Estimates from a network trained on simulations for materials that may not exist (not first-principles results):

TmMoO4F in P2_1, No. 4 by ML-r²SCAN → ε(0) 9.7
Lu3CuO5(112) surface in I-4m2, No. 119 by ML-r²SCAN → surface formation energy 1.14 J m-2
Zr2Zn2Sn in P-62m, No. 189 by ML-r²SCAN → enthalpy of formation -0.41 eV per atom
Sc3PdAu2 in P4/mmm, Pd and Au on each other's sites, charge: 0 by ML-r²SCAN → ΔE for site exchange of a nearby atom pair 0.06 eV
Ba2La8Mn2Sb2O3 in P4/mmm, No. 123 by ML-r2SCAN+rVV10 → estimated electronic band gap 0.00 eV
LuSc7Al24N32 in Cmm2, No. 35 by ML-r²SCAN → K_0 188 GPa
TiIr3 (100) on a CuGaS2 (101) substrate by ML-r2SCAN+rVV10 with HSE06 band edges (remark: this method failed a lab check) → electron injection barrier 1.17 eV
Pd2CuIr2Al in P4/mmm, No. 123 by ML-r²SCAN → estimated electronic band gap 0.00 eV
C20H14ZnO10 in P-1, No. 2 by ML-HSE → estimated electronic band gap 3.43 eV
K2VSe2S in P-1 by ML-r²SCAN → isotopically pure average lattice thermal conductivity at 300 K (r2SCAN, BTE) 0.70 W/(m·K)
In5Ga5H9S in R-3, No. 148 by ML-HSE → estimated electronic band gap 0.11 eV
Bi2W3O10(TeO3)2 in C2/c, No. 15 by ML-r2SCAN+rVV10 → CBM effective mass 2.9 m_e
crystalline Cr3Hf gate electrode on amorphous Al2O3, with 4.5 O/nm² at the interface by ML-r²SCAN (remark: a learned potential made the glass) → rigid work of separation 2.87 J m-2
Mn8Al2CoGe(010) surface in P-1, No. 2 by ML-r²SCAN → energy of oxygen adsorption with the regularized-restored SCAN (r²SCAN) functional -1.51 eV
La2Pt3ZnAl4 in P-4m2, No. 115 by ML-r²SCAN → estimated electronic band gap 0.00 eV
Tl2SiO5 in Pnnm, No. 58 by ML-r2SCAN, quasi-harmonic to first order → r²SCAN orientation-averaged coefficient of linear thermal expansion at 300 K 6.4 ×10⁻⁶ K⁻¹
Er2ScSe2S2 in P6_3/mmc, No. 194 by ML-r2SCAN+rVV10 → enthalpy of formation -2.17 eV per atom
CuTe2Cl in Cmce, No. 64 by ML-r²SCAN → estimated electronic band gap 0.68 eV
CsTlPbF6 in P-31c, No. 163 by ML-r²SCAN → estimated electronic band gap 3.66 eV
Ba2LaBiO6 in C2/m, No. 12, Mn-for-Bi substitution (Mn_Bi) by ML-r2SCAN with HSE06 band edges (remark: further charges may be stable) → (+/0) CTL above the VBM 1.04 eV
Hf5Rh6In in P-3m1, No. 164 by ML-r²SCAN → enthalpy of formation -0.86 eV per atom
PdAg40Au15 in P1 by ML-r²SCAN → estimated electronic band gap 0.00 eV
Ir in Fm-3m, dilute As solute by ML-r²SCAN → solution energy referenced to the solute's elemental chemical potential 1.61 eV
amorphous Ge34Sn21As22Te23 by ML-r2SCAN+rVV10 (remark: a learned potential made the glass) → material density 5.63 g/cc
Li3Rh2AuF14 in P3m1, No. 156 by ML-r²SCAN → K_0 36.4 GPa
Sr3MgPtO6 in R-3c, No. 167, N-for-O substitution (N_O) by ML-DD-RSH-CAM (remark: further charges may be stable) → (+/0) CTL above the VBM 1.80 eV
HfCo/Ge (110) metal-semiconductor junction by ML-r²SCAN → interfacial energy 0.64 J m-2
ZnGa2S4 in I-4, No. 82, Si-for-Ga substitution (Si_Ga) by ML-HSE (remark: further charges may be stable) → (+/0) CTL above the VBM 3.22 eV
Zr4V3Mn5 in Amm2, No. 38, interchange of one V atom and one Zr atom, charge: 0 by ML-r²SCAN → ΔE for site exchange of a nearby atom pair 0.92 eV
Mn3Co9Sb3P in Fm-3m by ML-r²SCAN → K_0 186 GPa
monolayer MoTe2 on Pb(110) by ML-r2SCAN+rVV10 → unrelaxed W_sep 0.43 J m-2
TaRh3/6H-SiC (000-1) metal-semiconductor junction by ML-r2SCAN with HSE06 band edges (remark: this method failed a lab check) → electron injection barrier 0.99 eV